{"compound": "ordered Hg0.5Zn0.5Te", "space_group": "R3m, rhombohedral", "method": "ML-r2SCAN shifted to the HSE06 gap + SOC", "birefringence Δn at long wavelengths": 0.079}
{"compound": "Ag16Cd7PdGe8S32", "space_group": "P1, triclinic", "method": "ML-r2SCAN shifted to the HSE06 gap", "birefringence Δn at long wavelengths": 0.105}
{"compound": "Yb(OH)S", "space_group": "P21/m", "method": "ML-r2SCAN shifted to the HSE06 gap", "birefringence Δn at long wavelengths": 0.201}
{"compound": "Al2Si2O7", "space_group": "P21/c, monoclinic", "method": "ML-r2SCAN shifted to the HSE06 gap", "birefringence Δn at long wavelengths": 0.0208}
{"compound": "NaYTiO4", "space_group": "Pnma, orthorhombic", "method": "ML-r2SCAN shifted to the HSE06 gap", "birefringence Δn at long wavelengths": 0.048}
{"compound": "Ti2CoO4", "space_group": "Pna21, orthorhombic", "method": "ML-r2SCAN+U shifted to the HSE06 gap", "birefringence Δn at long wavelengths": 0.151}
{"compound": "Ge3As4P2C3", "space_group": "C2/m, monoclinic", "method": "ML-r2SCAN+rVV10 shifted to the HSE06 gap", "birefringence Δn at long wavelengths": 0.39}
{"compound": "K8CdBi2Te4", "space_group": "P21, monoclinic", "method": "ML-r2SCAN+rVV10 shifted to the HSE06 gap", "birefringence Δn at long wavelengths": 0.263}
{"compound": "LiAgHPO3", "space_group": "Pna21, orthorhombic", "method": "ML-r2SCAN shifted to the HSE06 gap + SOC", "birefringence Δn at long wavelengths": 0.0233}
{"compound": "K2PbPuCl8", "space_group": "P2/m", "method": "ML-r2SCAN+rVV10 shifted to the HSE06 gap", "birefringence Δn at long wavelengths": 0.139}
{"compound": "BaAl12O19", "space_group": "C2/c", "method": "ML-r2SCAN shifted to the HSE06 gap", "birefringence Δn at long wavelengths": 0.0113}
{"compound": "MnCa3H8", "space_group": "R-3m, rhombohedral", "method": "ML-r2SCAN shifted to the HSE06 gap", "birefringence Δn at long wavelengths": 0.040}